Estimates for ideal, clean interfaces

P6₃/mmc Zn(0001) covered by P6₃/mmc Nb₄AlC₃(0001) was studied in estimated r2SCAN+rVV10, where its work per unit area to separate the interface into two free surfaces equals 3.2 J/m².
Within estimated r2SCAN+rVV10, Ir(001) on AlN(11−20) (wurtzite structure) (remark: this method failed its lab check) is found to have a reversible work per unit area to separate the interface into two free surfaces of 3.1 J/m².
Pnma NiSi(001) covered by P4/mbm Nb₃Si₂(100) was studied in estimated r2SCAN+rVV10, where its work per unit area to separate the interface into two free surfaces equals 3.4 J/m².
I4/mcm Ta2B(001) on P-43m Cu3TaSe4(100) was studied in estimated r2SCAN+rVV10 (remark: this method failed a lab check: work of separation), where its work per unit area to separate the interface into two free surfaces equals 1.6 J/m².
Pbcn Mo₂C(010) covered by Pnma Ni₃B(001) was studied in estimated r2SCAN+rVV10, where its work per unit area to separate the interface into two free surfaces equals 5 J/m².
Within estimated r2SCAN+rVV10, Fm3̄m CrN(100) covered by P6₃/mmc PdTe(101̄0) (remark: this method failed a lab check: work of separation) is found to have a work per unit area to separate the interface into two free surfaces of 0.8 J/m².
P4/nmm LaOCl(001) covered by P6₃/mmc NbSe₂(0001) was studied in estimated r2SCAN+rVV10 (remark: this method failed a lab check: work of separation), where its work per unit area to separate the interface into two free surfaces equals 0.2 J/m².
Fm3̄m Pt(100) covered by I4/mcm Ta₂B(211) was studied in estimated r2SCAN+rVV10, where its work per unit area to separate the interface into two free surfaces equals 6.2 J/m².